Surrogate-model predictions for real and hypothetical materials (not first-principles results).

manganese aluminum niobium oxide MnAlNbO<sub>5</sub> [P-1], (100) surface plane
functional: ML-r2SCAN+U
ionization potential (IP): 5.86 eV

thallium fluoride TlF<sub>3</sub> [Pm-3m], (100) surface plane
functional: ML-r2SCAN
ionization potential (IP): 9.61 eV

RbSr15P10O37F7 [P21/c], (010) surface
functional: ML-r2SCAN+rVV10
ionization potential (IP): 5.64 eV

zinc tantalum oxide Zn<sub>2</sub>Ta<sub>2</sub>O<sub>7</sub> [Fd-3m], (211) surface plane
functional: ML-r2SCAN+U
ionization potential (IP): 6.67 eV

thallium gadolinium yttrium oxide Tl<sub>2</sub>GdYO<sub>4</sub> [P2/m], (101) surface plane
functional: ML-r2SCAN+rVV10
ionization potential (IP): 4.64 eV

tin chloride SnCl [R-3m], (0001) surface plane
functional: ML-r2SCAN
ionization potential (IP): 6.01 eV

SiO<sub>5</sub>S [Pnma], (100) surface plane
functional: ML-r2SCAN
ionization potential (IP): 9.42 eV

InMnF6 [P-3m1], (01-12) surface
functional: ML-r2SCAN
ionization potential (IP): 7.82 eV

GePN<sub>3</sub> [P2<sub>1</sub>], (20-1) surface plane
functional: ML-r2SCAN
ionization potential (IP): 6.80 eV

platinum oxide PtO<sub>2</sub> [Pbcn], (001) surface plane
functional: ML-r2SCAN+rVV10
ionization potential (IP): 6.82 eV

cesium potassium cerium oxide CsKCeO<sub>3</sub> [Cmc2<sub>1</sub>], (100) surface plane
functional: ML-r2SCAN
ionization potential (IP): 2.76 eV

lithium barium antimonide LiBaSb [F-43m], (110) surface plane
functional: ML-r2SCAN
ionization potential (IP): 3.46 eV

Zr2TiO6 [P21/c], (100) surface
functional: ML-r2SCAN+rVV10
ionization potential (IP): 7.50 eV

K2SrS2 [P-3m1], (0001) surface
functional: ML-r2SCAN
ionization potential (IP): 2.40 eV

potassium barium lithium oxide K<sub>2</sub>Ba<sub>3</sub>Li<sub>4</sub>O<sub>8</sub> [Pmn2<sub>1</sub>], (120) surface plane
functional: ML-r2SCAN
ionization potential (IP): 2.59 eV

potassium palladium silicide K<sub>2</sub>PdSi<sub>4</sub> [P-4m2], (100) surface plane
functional: ML-r2SCAN
ionization potential (IP): 2.83 eV

Ba<sub>5</sub>Si<sub>3</sub>O<sub>13</sub> [P6<sub>3</sub>/m], (10-10) surface plane
functional: ML-r2SCAN
ionization potential (IP): 4.26 eV

CaSb<sub>2</sub>O<sub>6</sub> [P4<sub>2</sub>/mnm], (110) surface plane
functional: ML-r2SCAN
ionization potential (IP): 7.25 eV

zirconium selenide ZrSe<sub>4</sub> [P-1], (1-11) surface plane
functional: ML-r2SCAN+rVV10
ionization potential (IP): 5.31 eV

Ca9ThMgSb4N4 [R-3], (0001) surface
functional: ML-r2SCAN
ionization potential (IP): 3.34 eV

Bi<sub>8</sub>As<sub>16</sub>O<sub>35</sub> [P1], (01-1) surface plane
functional: ML-r2SCAN+rVV10
ionization potential (IP): 5.47 eV

W<sub>2</sub>ThGa<sub>5</sub>O<sub>13</sub>F<sub>5</sub> [P-1], (100) surface plane
functional: ML-r2SCAN+rVV10
ionization potential (IP): 8.23 eV

scandium aluminum oxide ScAlO<sub>3</sub> [C2/c], (22-1) surface plane
functional: ML-r2SCAN+U
ionization potential (IP): 6.92 eV

Zn<sub>2</sub>Ca<sub>3</sub>O<sub>2</sub>N<sub>2</sub> [R-3m], (0001) surface plane
functional: ML-r2SCAN
ionization potential (IP): 4.41 eV

potassium rubidium gallium sulfide KRbGa<sub>2</sub>S<sub>4</sub> [I4], (121) surface plane
functional: ML-r2SCAN
ionization potential (IP): 5.21 eV

Zn<sub>5</sub>Li<sub>6</sub>Na<sub>4</sub>Si<sub>5</sub>O<sub>20</sub> [Cc], (010) surface plane
functional: ML-r2SCAN+rVV10
ionization potential (IP): 5.35 eV

potassium cadmium indium selenide KCdInSe<sub>3</sub> [Cc], (010) surface plane
functional: ML-r2SCAN
ionization potential (IP): 5.34 eV

strontium tin oxide SrSnO<sub>3</sub> [R-3c], (10-17) surface plane
functional: ML-PBEsol
ionization potential (IP): 5.56 eV

AgGe<sub>2</sub>P<sub>3</sub> [Cmc2<sub>1</sub>], (110) surface plane
functional: ML-r2SCAN+rVV10
ionization potential (IP): 5.35 eV

CdLi<sub>4</sub>AsP [P2<sub>1</sub>/m], (010) surface plane
functional: ML-r2SCAN
ionization potential (IP): 3.88 eV

Li<sub>3</sub>B<sub>4</sub>O<sub>6</sub>N [R3], (10-17) surface plane
functional: ML-r2SCAN
ionization potential (IP): 5.61 eV

Bi2MgZrO6 [R3], (10-14) surface
functional: ML-r2SCAN
ionization potential (IP): 5.63 eV